At the ML model of a dielectric-dependent hybrid + spin-orbit coupling level, a Pb0.5Sr0.5SnO3/SrSn0.5Hf0.5O3 heterostructure, strained to PrScO3 (001) (remark: this method failed a lab check) shows a conduction band discontinuity ΔEc (positive if higher in SrHf0.5Sn0.5O3) of 2.41 eV. At the ML model of a dielectric-dependent hybrid + spin-orbit coupling level, an AgNbO3/CaTiO3 heterostructure, strained to CaZrO3 (001) (remark: this method failed a lab check) shows a conduction band discontinuity ΔEc (positive if higher in CaTiO3) of 0.73 eV. At the ML model of a dielectric-dependent hybrid + spin-orbit coupling level, a Bi0.5La0.5ScO3/LaGaO3 heterostructure, strained to PbSnO3 (001) (remark: this method failed a lab check) shows a conduction band discontinuity ΔEc (positive if higher in LaGaO3) of 0.76 eV. According to an ML model of a dielectric-dependent hybrid + spin-orbit coupling, a CaTiO3/NaTaO3 heterostructure, strained to K0.5Ag0.5TaO3 (001) (remark: this method failed a lab check) has a conduction band discontinuity ΔEc (positive if higher in NaTaO3) of 0.16 eV. According to an ML model of a dielectric-dependent hybrid + spin-orbit coupling, an Y0.5La0.5ScO3/LaScO3 heterostructure, strained to SrTiO3 (001) (remark: this method failed a lab check) has a conduction band discontinuity ΔEc (positive if higher in LaScO3) of -0.14 eV. At the ML model of a dielectric-dependent hybrid + spin-orbit coupling level, SrTiO3/K0.5Na0.5Ta0.5Nb0.5O3 on BaSn0.5Ge0.5O3(001) (remark: this method failed a lab check) shows a conduction band discontinuity ΔEc (positive if higher in K0.5Na0.5Ta0.5Nb0.5O3) of -0.25 eV. According to an ML model of a dielectric-dependent hybrid + spin-orbit coupling, a NaSbO3/KSb0.5Nb0.5O3 heterostructure, strained to YAl0.5Sc0.5O3 (001) (remark: this method failed a lab check) has a conduction band discontinuity ΔEc (positive if higher in KNb0.5Sb0.5O3) of 1.78 eV. At the ML model of a dielectric-dependent hybrid + spin-orbit coupling level, a LaYO3/YLu0.25Ga0.75O3 heterostructure, strained to K0.5Ag0.5NbO3 (001) (remark: this method failed a lab check) shows a conduction band discontinuity ΔEc (positive if higher in YGa0.75Lu0.25O3) of -0.94 eV. At the ML model of a dielectric-dependent hybrid + spin-orbit coupling level, a La0.5Y0.5Al0.75In0.25O3/SrGeO3 heterostructure, strained to CaTiO3 (001) (remark: this method failed a lab check) shows a conduction band discontinuity ΔEc (positive if higher in SrGeO3) of -4.04 eV. At the ML model of a dielectric-dependent hybrid + spin-orbit coupling level, a β-Ga1.75Al0.25O3/β-Al1.25In0.25Ga0.5O3 heterostructure, strained to β-Al0.75In0.5Ga0.75O3 (010) (remark: this method failed a lab check) shows a conduction band discontinuity ΔEc (positive if higher in β-Al1.25In0.25Ga0.5O3) of 0.51 eV. According to an ML model of a dielectric-dependent hybrid + spin-orbit coupling, La0.5Y0.5Al0.75Sc0.25O3/KTaO3 on CaZr0.75Ti0.25O3(001) (remark: this method failed a lab check) has a conduction band discontinuity ΔEc (positive if higher in KTaO3) of -2.92 eV. According to an ML model of a dielectric-dependent hybrid + spin-orbit coupling, β-Al0.25Ga1.75O3/β-Lu0.25Ga1.75O3 on β-Al1.25Ga0.75O3(−201) (remark: this method failed a lab check) has a conduction band discontinuity ΔEc (positive if higher in β-Lu0.25Ga1.75O3) of 0.00 eV. At the ML model of a dielectric-dependent hybrid + spin-orbit coupling level, a BaTi0.25Hf0.75O3/LaSc0.75Al0.25O3 heterostructure, strained to KTaO3 (001) (remark: this method failed a lab check) shows a conduction band discontinuity ΔEc (positive if higher in LaAl0.25Sc0.75O3) of 2.01 eV. According to an ML model of a dielectric-dependent hybrid + spin-orbit coupling, a NaTaO3/NaSbO3 heterostructure, strained to Ba0.5Sr0.5TiO3 (001) (remark: this method failed a lab check) has a conduction band discontinuity ΔEc (positive if higher in NaSbO3) of -1.65 eV. According to an ML model of a dielectric-dependent hybrid + spin-orbit coupling, LaInO3/AgSbO3 on BiScO3(001) (remark: this method failed a lab check) has a conduction band discontinuity ΔEc (positive if higher in AgSbO3) of -3.34 eV. At the ML model of a dielectric-dependent hybrid + spin-orbit coupling level, a PbSn0.25Hf0.75O3/YLu0.75Ga0.25O3 heterostructure, strained to SrSnO3 (001) (remark: this method failed a lab check) shows a conduction band discontinuity ΔEc (positive if higher in YGa0.25Lu0.75O3) of 2.41 eV. According to an ML model of a dielectric-dependent hybrid + spin-orbit coupling, a PbGe0.5Hf0.5O3/LaY0.5Al0.5O3 heterostructure, strained to NdScO3 (001) (remark: this method failed a lab check) has a conduction band discontinuity ΔEc (positive if higher in LaAl0.5Y0.5O3) of 2.72 eV. According to an ML model of a dielectric-dependent hybrid + spin-orbit coupling, β-Al0.25Ga1.75O3/β-Ga2O3 on β-Al1.25Ga0.75O3(001) (remark: this method failed a lab check) has a conduction band discontinuity ΔEc (positive if higher in β-Ga2O3) of -0.22 eV. At the ML model of a dielectric-dependent hybrid + spin-orbit coupling level, SrZr0.25Hf0.75O3/SrTiO3 on PrScO3(001) (remark: this method failed a lab check) shows a conduction band discontinuity ΔEc (positive if higher in SrTiO3) of -2.04 eV. According to an ML model of a dielectric-dependent hybrid + spin-orbit coupling, LaAl0.25Y0.75O3/Ba0.5Ca0.5TiO3 on Ba0.5Pb0.5TiO3(001) (remark: this method failed a lab check) has a conduction band discontinuity ΔEc (positive if higher in Ba0.5Ca0.5TiO3) of -3.22 eV. According to an ML model of a dielectric-dependent hybrid + spin-orbit coupling, a PbTiO3/Pb0.5Ba0.5HfO3 heterostructure, strained to SrTiO3 (001) (remark: this method failed a lab check) has a conduction band discontinuity ΔEc (positive if higher in Ba0.5Pb0.5HfO3) of 0.97 eV. At the ML model of a dielectric-dependent hybrid + spin-orbit coupling level, an YInO3/PbTiO3 heterostructure, strained to NdGaO3 (001) (remark: this method failed a lab check) shows a conduction band discontinuity ΔEc (positive if higher in PbTiO3) of -1.69 eV. At the ML model of a dielectric-dependent hybrid + spin-orbit coupling level, a β-Al0.5In0.25Ga1.25O3/β-AlGa0.75In0.25O3 heterostructure, strained to β-AlIn0.25Ga0.75O3 (−201) (remark: this method failed a lab check) shows a conduction band discontinuity ΔEc (positive if higher in β-AlIn0.25Ga0.75O3) of 0.36 eV. According to an ML model of a dielectric-dependent hybrid + spin-orbit coupling, a NaTaO3/LaScO3 heterostructure, strained to BaTiO3 (001) (remark: this method failed a lab check) has a conduction band discontinuity ΔEc (positive if higher in LaScO3) of 2.22 eV. According to an ML model of a dielectric-dependent hybrid + spin-orbit coupling, a BiInO3/LaLuO3 heterostructure, strained to KNbO3 (001) (remark: this method failed a lab check) has a conduction band discontinuity ΔEc (positive if higher in LaLuO3) of 2.66 eV. According to an ML model of a dielectric-dependent hybrid + spin-orbit coupling, a β-In0.5Al1.5O3/β-Ga1.75In0.25O3 heterostructure, strained to β-Al0.75Ga1.25O3 (010) (remark: this method failed a lab check) has a conduction band discontinuity ΔEc (positive if higher in β-In0.25Ga1.75O3) of -1.06 eV. According to an ML model of a dielectric-dependent hybrid + spin-orbit coupling, a PbSnO3/CaSnO3 heterostructure, strained to GdScO3 (001) (remark: this method failed a lab check) has a conduction band discontinuity ΔEc (positive if higher in CaSnO3) of 0.48 eV. At the ML model of a dielectric-dependent hybrid + spin-orbit coupling level, a PbTi0.75Hf0.25O3/Sr0.5Ba0.5TiO3 heterostructure, strained to BiScO3 (001) (remark: this method failed a lab check) shows a conduction band discontinuity ΔEc (positive if higher in Ba0.5Sr0.5TiO3) of 0.04 eV. According to an ML model of a dielectric-dependent hybrid + spin-orbit coupling, a Na0.5K0.5NbO3/NaSb0.75Ta0.25O3 heterostructure, strained to PrScO3 (001) (remark: this method failed a lab check) has a conduction band discontinuity ΔEc (positive if higher in NaTa0.25Sb0.75O3) of 0.05 eV. At the ML model of a dielectric-dependent hybrid + spin-orbit coupling level, a β-Al0.25In0.25Ga1.5O3/β-Ga1.25Al0.75O3 heterostructure, strained to β-AlGaO3 (010) (remark: this method failed a lab check) shows a conduction band discontinuity ΔEc (positive if higher in β-Al0.75Ga1.25O3) of 0.89 eV. At the ML model of a dielectric-dependent hybrid + spin-orbit coupling level, a β-In0.25Al0.75GaO3/β-In0.5Al1.5O3 heterostructure, strained to β-Al0.75In0.5Ga0.75O3 (010) (remark: this method failed a lab check) shows a conduction band discontinuity ΔEc (positive if higher in β-Al1.5In0.5O3) of 0.32 eV. According to an ML model of a dielectric-dependent hybrid + spin-orbit coupling, an Ag0.5K0.5NbO3/Ba0.5Pb0.5Zr0.75Hf0.25O3 heterostructure, strained to SrTiO3 (001) (remark: this method failed a lab check) has a conduction band discontinuity ΔEc (positive if higher in Ba0.5Pb0.5Zr0.75Hf0.25O3) of 1.53 eV.